ML estimates for known or invented materials.

MgHfTi4C6 [P42/mcm], (102) surface by ML-RPBE -> hydrogen adsorption energy calculated with the RPBE functional -1.09 eV
VSe$_2$/monolayer ZrSe$_2$ junction by ML-r2SCAN+rVV10 with HSE06 band edges (remark: this method failed a lab check) -> electron barrier height 0.36 eV
amorphous SiO2/HfO2 with an oxide layer of 50% Ba and 50% Lu by ML-r²SCAN (remark: a learned potential made the glass; this method failed a lab check; the HfO2 is largely crystalline) -> V$_t$ shift -0.869 V
CaIn$_2$PtAu$_8$ intermetallic [R3m, No. 160] by ML-r²SCAN -> plasma energy ħω_p 4.68 eV
Pt8Co [P-3m1] by ML-r²SCAN -> rigidity modulus 75 GPa
chromium nickel nitride Cr$_3$NiN [P2$_1$/m, No. 11], (101) surface plane by ML-r²SCAN -> E$_{surf}$ 2.12 J m⁻²
vanadium chromium nitride VCr$_3$N [P4/nmm, No. 129] by ML-r2SCAN, quasi-harmonic to first order -> α$_V$/3 at 300 K (r2SCAN) 8.2 ×10⁻⁶ K⁻¹
monolayer phosphorene on Sb(0001) by ML-r2SCAN+rVV10 with HSE06 band edges (remark: this method failed a lab check) -> electron barrier height 0.54 eV
Au(111)/monolayer GaSe junction by ML-r2SCAN+rVV10 -> unrelaxed separation energy per unit area 0.50 J m⁻²
Cl$_6$Ge$_3$Te$_2$ [P$\bar{1}$, No. 2] by ML-r2SCAN+rVV10 -> predicted energy band gap 1.25 eV
Ba2TiS4 [Pnma], Ho on Ba's site by ML-r2SCAN+rVV10 with HSE06 band edges (remark: further charges may be stable; 4f levels left out) -> E(0/+) - E$_{VBM}$ 2.51 eV
tetragonal MoSi$_2$(001) deposited on rhombohedral NaYS$_2$(10$\bar{1}$4) by ML-r2SCAN+rVV10 (remark: this method failed a lab check) -> work of separation (WoS) 0.85 J m⁻²
SiB [P3221] by ML-r²SCAN -> formation energy from the elements 0.08 eV/atom
V$_2$O$_5$(001) covered by NiAl(110) by ML-r2SCAN+rVV10 (remark: this method failed a lab check) -> interfacial cleavage energy 1.41 J m⁻²
AsIn$_4$P$_3$ [P$\bar{4}$3m, No. 215], migration of the In vacancy, ion charge: 3, path: the easiest by ML-r2SCAN+rVV10 on a learned potential's paths -> activation energy for migration 1.63 eV
Y6CoS4 [Cmcm] by ML-r²SCAN -> bulk modulus K 83 GPa